Estimates, from a fitted model

# ML-estimated band gap [eV]; ML-estimated hardness [GPa]; ML-estimated polycrystalline bulk modulus [GPa]
K₃.₉₈Na₀.₀₂CoMo₄O₁₅ is 2.50 2.59 35
Ga2GeTe2.7S0.3 is 0.98 2.27 34
Rb₃Cu₂H₇ is 3.33 1.40 15
SrTi₃Cd₂O₉ is 3.13 8.2 180
Ba₂ZrIrO₆ is 1.01 10.8 170
FeN2O3Tm3 is 1.44 10.3 150
Mg₀.₉Ba₀.₁Sc₂S₄ is 2.77 3.74 77
RbCs₂As is 0.93 0.62 15
SrSe₀.₀₁S₀.₉₉ is 4.29 2.13 56
Ca₃As₂ is 1.56 2.71 45
GaP₁₂ is 1.39 5.4 32
Li2MoSeO6 is 4.09 2.58 37
Ba₂SmTa₀.₉₅Nb₀.₀₅O₆ is 4.24 6.9 150
TlFeTe₂ (#112) is 0.19 0.91 24
AgIn₀.₉₈Sn₀.₀₂O₂ is 2.76 4.40 130
NiAlCrO₄ is 3.14 14.6 210